Machine-learning estimates, not calculations

Formula	Theory	Remark	Interface separation energy [J/m²]
Cu(111) on BaF2(110) (fluorite structure)	ML-predicted r2SCAN+rVV10	this method failed a lab check: a work of adhesion's change between two substrates	0.38